According to ML-hybrid DFT (HSE06), a Sr-site vacancy ($\mathrm{V_{Sr}}$) in TaLaSr$_{2}$O$_{6}$ in P2$_{1}$/c (remark: further charges may be stable) has an ε(0/+1) − E$_{v}$ of 1.1 eV.

According to ML-r2SCAN+rVV10 with HSE06 band edges, Sb incorporated on the Ge sublattice ($\mathrm{Sb_{Ge}}$) in Y$_{4}$GeAs$_{3}$S$_{16}$ in P-1 (remark: further charges may be stable) has an ε(0/+1) − E$_{v}$ of 1.1 eV.

According to ML-r2SCAN with HSE06 band edges, H in an interstitial position ($\mathrm{H_{i}}$) in CuY$_{3}$O$_{6}$ in P-1 (remark: further charges may be stable) has an ε(0/+1) − E$_{v}$ of 1.4 eV.

At the ML-DD-RSH-CAM level, Mg incorporated on the Cu sublattice ($\mathrm{Mg_{Cu}}$) in Cu$_{2}$AgPO$_{4}$ in I-42m (remark: further charges may be stable) shows an ε(0/+1) − E$_{v}$ of 2.6 eV.

According to ML-DD-RSH-CAM, La incorporated on the Ba sublattice ($\mathrm{La_{Ba}}$) in ScCuBaTe$_{2}$Se in Cmcm (remark: further charges may be stable) has an ε(0/+1) − E$_{v}$ of 1.2 eV.

According to ML-r2SCAN+rVV10 with HSE06 band edges, V on Mg's site in MgGa2Se2S2 in R-3m (remark: further charges may be stable) has an ε(0/+1) − E$_{v}$ of 1.5 eV.

According to ML-r2SCAN with HSE06 band edges, La incorporated on the Ca sublattice ($\mathrm{La_{Ca}}$) in CaTe$_{2}$O$_{5}$ in P2$_{1}$/c (remark: further charges may be stable) has an ε(0/+1) − E$_{v}$ of 3.5 eV.

At the ML-r2SCAN with HSE06 band edges level, a Te-site vacancy ($\mathrm{V_{Te}}$) in W$_{2}$PbTeO$_{9}$ in P2$_{1}$ (remark: further charges may be stable) shows an ε(0/+1) − E$_{v}$ of 1.1 eV.

According to ML-hybrid DFT (HSE06), Cl incorporated on the O sublattice ($\mathrm{Cl_{O}}$) in K$_{3}$CO$_{3}$F in R-3c (remark: further charges may be stable) has an ε(0/+1) − E$_{v}$ of 2.9 eV.

According to ML-hybrid DFT (HSE06), Cl vacancy in Sr5V3O12Cl in P63/m (remark: further charges may be stable) has an ε(0/+1) − E$_{v}$ of 4.2 eV.

At the ML-hybrid DFT (HSE06) level, Nb incorporated on the Zr sublattice ($\mathrm{Nb_{Zr}}$) in TiZrO$_{4}$ in P2/c (remark: further charges may be stable) shows an ε(0/+1) − E$_{v}$ of 3.4 eV.

According to ML-hybrid DFT (HSE06), Sn on In's site in InSbS3 in Pnma (remark: further charges may be stable) has an ε(0/+1) − E$_{v}$ of 1.7 eV.

At the ML-DD-RSH-CAM level, Y incorporated on the Al sublattice ($\mathrm{Y_{Al}}$) in Al$_{3}$GaSb$_{4}$ in P-43m (remark: further charges may be stable) shows an ε(0/+1) − E$_{v}$ of 0.0 eV.

According to ML-r2SCAN+rVV10 with HSE06 band edges, a Sb-site vacancy ($\mathrm{V_{Sb}}$) in Zn$_{3}$Sb$_{2}$P$_{4}$ in I2$_{1}$2$_{1}$2$_{1}$ (remark: further charges may be stable) has an ε(0/+1) − E$_{v}$ of 0.4 eV.

According to ML-hybrid DFT (HSE06), F on Se's site in In6Se7 in P21/m (remark: further charges may be stable) has an ε(0/+1) − E$_{v}$ of 0.3 eV.

According to ML-r2SCAN with HSE06 band edges, Al on C's site in Y4C7 in P21/c (remark: further charges may be stable) has an ε(0/+1) − E$_{v}$ of 0.4 eV.